A fitted model's guesses for real and hypothetical materials (not calculations)

With ML-r2SCAN and r2SCAN+rVV10, we obtain for monoclinic Ba2SiSe2S2 in P21/m, #11 a static dielectric constant of 10.8.
Calculations on La incorporated on the Ca sublattice in monoclinic Ca2GaGeP in P21/m, #11 with ML-r2SCAN+rVV10 with HSE06 band edges (remark: further charges may be stable) yield a transition level above valence band (+1/0) of 0.33 eV.
Calculations on NbB on InAs(001) with ML-r2SCAN with HSE06 band edges (remark: this method failed a lab check) yield an electron barrier of -0.33 eV.
Calculations on a-W77La23 with ML-r2SCAN (remark: a learned potential made the glass) yield a density of 13.48 g/cm³.
Calculations on monoclinic Pb5O2 (20-1) in C2/c, #15 with ML-r2SCAN yield a work function of 3.73 eV.
Calculations on a vacant Ta site in rhombohedral Cu3TaSeS3 in R3m, #160 with ML-DD-RSH-CAM (remark: further charges may be stable) yield a transition level above valence band (0/-1) of 1.53 eV.
Calculations on amorphous Sr46Ti43Ta11 oxide with ML-r2SCAN+rVV10 (remark: a learned potential made the glass) yield a density of 4.68 g/cm³.
Calculations on glassy 36.6SrO–33.3TiO2–22.6SiO2–7.5Y2O3 (mol%) with ML-r2SCAN (remark: a learned potential made the glass) yield an estimated gap with tail states of 3.56 eV.
With ML-r2SCAN, we obtain for monoclinic CuBeGaSe3 in Cc, #9 a mean electron effective mass of 0.181 electron masses.
Calculations on orthorhombic BaCa2WN4 in Pmn21, #31 with ML-HSE06 yield an estimated band gap of 3.53 eV.
With ML-r2SCAN with HSE06's shift, we obtain for glassy 60.4SiO2–29.7GeO2–9.9B2O3 (mol%) (remark: a learned potential made the glass; this method failed a lab check) an estimated Tauc gap of 6.13 eV.
Calculations on tetragonal Pd4Pt5 in I4/mmm, #139 with ML-r2SCAN+rVV10 yield a plasma frequency of 6.57 eV.
Calculations on the Cd(0001)–ML SnS interface with ML-r2SCAN+rVV10 with HSE06 band edges (remark: this method failed a lab check) yield an electron barrier of 0.73 eV.
Calculations on glassy 34.6Ta2O5–22.8Bi2O3–22HfO2–20.5TiO2 (mol%) with ML-r2SCAN+rVV10 (remark: a learned potential made the glass) yield a density of 7.92 g/cm³.
Calculations on the NbN(10-10) [P-6m2]/ZnS(10-10) [P63mc] interface with ML-r2SCAN+rVV10 with HSE06 band edges (remark: this method failed a lab check) yield an electron barrier of 2.40 eV.
With ML-r2SCAN+rVV10 with HSE06 band edges, we obtain for the MgGeAs2(101) [I-42d]/MgB9N(0001) [R-3m] heterojunction a valence offset (film less substrate) of 0.35 eV.
Calculations on the NbC(100)–ML BiOCl interface with ML-r2SCAN+rVV10 yield a unrelaxed work of separation of 0.46 J/m².
Calculations on tetragonal La2MgZn3Ga4 in P-4m2, #115 with ML-r2SCAN yield a bulk modulus of 73 GPa.
With ML-r2SCAN, we obtain for monoclinic ScY2RuN6 in P21/c, #14 a shear modulus of 85 GPa.
Calculations on the (001) surface of GdFBr2 in C2/m with ML-r2SCAN+rVV10 yield an ionization potential of 7.82 eV.
Calculations on hexagonal WB3 (10-13) in P63/mmc, #194 with ML-r2SCAN yield a surface energy of 3.20 J/m².
With ML-r2SCAN+rVV10 with HSE06 band edges, we obtain for monolayer SnS on Mo(110) (remark: this method failed a lab check) an electron barrier of 0.88 eV.
With ML-r2SCAN+rVV10 with HSE06 band edges, we obtain for the Cu(111) [Fm-3m]/MgF2(110) [P42/mnm] interface (remark: this method failed a lab check) an electron barrier of 2.90 eV.
With ML-r2SCAN+rVV10, we obtain for Sr12NiAgSe10 in C2/m (remark: without LO-TO splitting) a highest zone-center phonon frequency of 188 cm⁻¹.
With ML-r2SCAN+rVV10 with HSE06 band edges, we obtain for the Ta2Te3(20-1) [C2/m]/BaTiO3(110) [P4mm] interface (remark: this method failed a lab check) an electron barrier of 1.09 eV.
With an ML model of a dielectric-dependent hybrid with spin–orbit coupling, we obtain for the PbHfO3/KNbO3 interface, (001) orientation, at the in-plane lattice constant of La0.5Bi0.5InO3 (remark: this method failed a lab check) an electron barrier from the first layer into the second of -1.27 eV.
Calculations on AlAs0.625Sb0.375/In0.1875Ga0.8125As0.25Sb0.75 on AlSb(001) with ML-HSE06 with spin–orbit coupling (remark: this method failed a lab check) yield a hole barrier from the first layer into the second of -0.50 eV.
With ML-r2SCAN+U and HSE06, we obtain for triclinic Zn2Mn(PO4)2 in P1, #1 an electronic permittivity of 2.74.
Calculations on triclinic BaRaTeSF12 in P-1, #2 with ML-r2SCAN and r2SCAN+rVV10 yield an electronic permittivity of 2.38.
With ML-r2SCAN with HSE06 band edges, we obtain for AuPb2/diamond(111) (remark: this method failed a lab check) an electron barrier of 4.00 eV.
With ML-r2SCAN, we obtain for GaMo3/amorphous Al2O3 (remark: a learned potential made the glass; this method failed a lab check) an effective work function of 4.06 eV.
Calculations on O on Si's site in Zn2Si2As3P in C2 with ML-r2SCAN with HSE06 band edges (remark: further charges may be stable) yield a transition level above valence band (0/-1) of 1.17 eV.